These calculated values have been blurred a little, so none is exact

| crystal | space group | case | theory | remark | binding energy of the complex ((La_Hf-Sr_Hf)^{0} from La_Hf^{0} + Sr_Hf^{0}, positive means attraction) [eV] |
|---|---|---|---|---|---|
| HfO2 | Pca21 | La on Hf's site next to Sr on Hf's site | approximate HSE06 | the host may rearrange around La_Hf–Sr_Hf(0) | 0.15 |